| compound | functional | grain boundary segregation free energy [eV] |
|---|---|---|
| Mg in Ru at 700 K | ML-DFT (r2SCAN) | -0.6 |
| Rh in Cu at 550 K | ML-DFT (r2SCAN) | -0.1 |
| In in hcp Co at 400 K | ML-DFT (r2SCAN) | -0.6 |
| Se-doped hcp-Co at 500 K | ML-DFT (r2SCAN) | -0.7 |
| In solute in Au at 600 K | ML-DFT (r2SCAN) | -0.3 |
| N in Cu at 400 K | ML-DFT (r2SCAN) | -0.7 |
| Zr solute in Al at 900 K | ML-DFT (r2SCAN) | -0.4 |
| Se solute in Ti at 600 K | ML-DFT (r2SCAN) | -0.6 |
| In solute in Pt at 450 K | ML-DFT (r2SCAN) | -0.2 |
| Os solute in W at 600 K | ML-DFT (r2SCAN) | -1.2 |
| Ni solute in Ta at 650 K | ML-DFT (r2SCAN) | -1.3 |
| Te solute in Al at 650 K | ML-DFT (r2SCAN) | -1.1 |